Machine-learning estimates, not calculations

ML-r²SCAN gives platinum interstitial migration in C (#227) (diamond-cubic, 1+ charge state) a migration barrier of 3.33 eV.
ML-predicted r²SCAN predicts that rhenium interstitial migration in HfSiO4 (#141) (zircon-type, 2+ charge state) has a migration barrier of 1.33 eV.
ML-estimated r²SCAN gives diffusion of titanium-site arsenic via titanium vacancies in titanium silicide (TiSi2) (#70) (C54) a migration barrier of 3.71 eV.
estimated r²SCAN predicts that diffusion of zinc-site rhenium via zinc vacancies in zinc sulfide (ZnS) (#216) (zinc-blende, 3+ charge state) has a migration barrier of 2.06 eV.
ML-predicted r²SCAN predicts that arsenic interstitial migration in aluminum oxide (Al2O3) (#167) (corundum, 1+ charge state) has a migration barrier of 2.15 eV.
ML-estimated HSE06 predicts that hafnium interstitial migration in gallium phosphide (GaP) (#216) (zinc-blende, 2+ charge state) has a migration barrier of 1.75 eV.
ML-HSE06 gives diffusion of carbon-site tungsten via carbon vacancies in SiC (#216) (3C, 1- charge state) a migration barrier of 4.42 eV.
estimated HSE06 gives Sb migration by the interstitial mechanism in TiO2 (I41/amd) (anatase, charge +3) a migration barrier of 1.48 eV.